Estimates, from a fitted model

compound | ML-estimated atomic volume Ω [Å³]
SmCu2Si: 17.19
Cd2CoF5: 13.46
K4Hf2Si3O12: 13.85
K5Zn4Ge5H4O17Sb: 14.91
Li4.85Ag0.15GaO4: 9.76
Ce3Ga: 28.4
B10H13F: 9.36
Cr2H4Lu6O31Si7: 11.51
GeInAsSe: 25.6
Nb2VO6: 11.15
tetragonal ErGePd2 (P4/nmm, no. 129): 17.51
HgH6Mo2SIN: 14.66
YRuO4: 11.93
Pd2CrP: 14.03
Lu6Cl5: 25.3
K5Sr16V5O6: 34.7
Sr3Ti2Cr2O13: 13.68
monoclinic Cs2Te2WSe10 (P2_1/c, no. 14): 31.5
Gd2Zn3Cu9P7: 15.17
CsGa3S2O6F6: 14.76
Bi2Si0.5Ge0.5O5: 14.10
Na2Ta4TiO13: 12.01
HgH8C8I2O4: 13.71
Cs2Mo3: 33.1
KLiHgBi2: 29.3
Rb3Dy2Se4: 33.0
In2SiB2Ir5: 13.68
KH5I2O6F4: 12.84
TlPF4: 17.66
Li2CaV2O8: 12.58
Tm3AlO6: 12.73
Ge3As2O8: 14.32